tetragonal Ni₃IrSc₄ [No. 123]; ML-DFT (r2SCAN); unscreened plasma energy (minimum over polarisation directions) 5.2 eV
Hf3Ti9V7As9P4 [P63/mcm]; ML-DFT (r2SCAN); unscreened plasma energy (minimum over polarisation directions) 1.9 eV
Ta7Nb7Ag14Sb3Te40 [P3m1]; ML-r2SCAN+rVV10; unscreened plasma energy (minimum over polarisation directions) 0.5 eV
rhombohedral Ga₁₅Mn₂Ba₂ [No. 166]; ML-DFT (r2SCAN); unscreened plasma energy (minimum over polarisation directions) 2.9 eV
tetragonal Ca₃TaP₃Pd₃Rh₅ [No. 111]; ML-DFT (r2SCAN); unscreened plasma energy (minimum over polarisation directions) 2.1 eV
tetragonal Al₄Ir₅Co [No. 123]; ML-DFT (r2SCAN); unscreened plasma energy (minimum over polarisation directions) 2.9 eV
monoclinic SnAg₂₄Ga₇Sb₈ [No. 12]; ML-DFT (r2SCAN); unscreened plasma energy (minimum over polarisation directions) 3.0 eV
tetragonal Zn₃Y₅ [No. 123]; ML-DFT (r2SCAN); unscreened plasma energy (minimum over polarisation directions) 1.5 eV
RbPtF6 [R-3]; ML-DFT (r2SCAN); unscreened plasma energy (minimum over polarisation directions) 0.6 eV
SrMgCuGa [R3m]; ML-DFT (r2SCAN); unscreened plasma energy (minimum over polarisation directions) 3.1 eV
orthorhombic ordered Al₀.₅Ga₁.₅Ir [No. 65]; ML-DFT (r2SCAN); unscreened plasma energy (minimum over polarisation directions) 4.6 eV
GeAsSe2 [Pmmm]; ML-r2SCAN+rVV10; unscreened plasma energy (minimum over polarisation directions) 5.4 eV
tetragonal Au₃IrLa₂Ge₄ [No. 115]; ML-DFT (r2SCAN); unscreened plasma energy (minimum over polarisation directions) 3.2 eV
Y2Ni3PdAl4 [P-4m2]; ML-DFT (r2SCAN); unscreened plasma energy (minimum over polarisation directions) 3.5 eV
orthorhombic AlNbTi₁₄ [No. 65]; ML-DFT (r2SCAN); unscreened plasma energy (minimum over polarisation directions) 1.9 eV
Y12HfSc4Ti3N12 [P63/mmc]; ML-DFT (r2SCAN); unscreened plasma energy (minimum over polarisation directions) 1.3 eV
orthorhombic Cu₄Ba₃ [No. 63]; ML-DFT (r2SCAN); unscreened plasma energy (minimum over polarisation directions) 2.0 eV
orthorhombic Ru₆NiNb₅ [No. 71]; ML-DFT (r2SCAN); unscreened plasma energy (minimum over polarisation directions) 2.4 eV
tetragonal Rh₅LuCa₂Si₂ [No. 127]; ML-DFT (r2SCAN); unscreened plasma energy (minimum over polarisation directions) 2.7 eV
tetragonal Ga₂Sc₅B₈ [No. 127]; ML-DFT (r2SCAN); unscreened plasma energy (minimum over polarisation directions) 2.6 eV
Mg6Al2Zn11Cu3 [P4/mmm]; ML-DFT (r2SCAN); unscreened plasma energy (minimum over polarisation directions) 6.9 eV
tetragonal Mo₂Tl₃PuAs₃O₃ [No. 111]; ML-DFT (r2SCAN); unscreened plasma energy (minimum over polarisation directions) 0.2 eV
tetragonal IrRuLaB₂ [No. 119]; ML-DFT (r2SCAN); unscreened plasma energy (minimum over polarisation directions) 2.3 eV
monoclinic IrPt₂Ge₄ [No. 12]; ML-DFT (r2SCAN); unscreened plasma energy (minimum over polarisation directions) 2.7 eV
monoclinic Rh₃Mg₉Sn [No. 12]; ML-DFT (r2SCAN); unscreened plasma energy (minimum over polarisation directions) 3.5 eV
tetragonal Th₂CN [No. 123]; ML-DFT (r2SCAN); unscreened plasma energy (minimum over polarisation directions) 5.0 eV
Ca3Cd3Ga3Co2Sb8 [Pmm2]; ML-DFT (r2SCAN); unscreened plasma energy (minimum over polarisation directions) 0.7 eV
tetragonal Ni₅MnGe [No. 123]; ML-DFT (r2SCAN); unscreened plasma energy (minimum over polarisation directions) 4.6 eV
monoclinic ReNb₄Ta₄ [No. 12]; ML-DFT (r2SCAN); unscreened plasma energy (minimum over polarisation directions) 5.4 eV
monoclinic ZnNi₆La₂ [No. 12]; ML-DFT (r2SCAN); unscreened plasma energy (minimum over polarisation directions) 2.3 eV
orthorhombic RhRu₄Pd₃Sc₄HfLa₃ [No. 44]; ML-DFT (r2SCAN); unscreened plasma energy (minimum over polarisation directions) 2.7 eV
orthorhombic Rh₂CaSr₂Ge₂ [No. 71]; ML-DFT (r2SCAN); unscreened plasma energy (minimum over polarisation directions) 1.6 eV